Estimates, from a fitted model

Each compound, then its ML-estimated bandgap [electronvolts]
KSm0.3Fe0.7O: 1.38
In0.8Se2Sn0.1Tl0.9: 1.72
Cs2TcI6 [P21/c]: 1.38
BSe: 2.78
Re0.4W0.6O3: 2.18
K0.75Na0.25BrO3: 5.50
O4S3Yb4: 2.47
In4O24Sr6Ta3Tb3: 4.04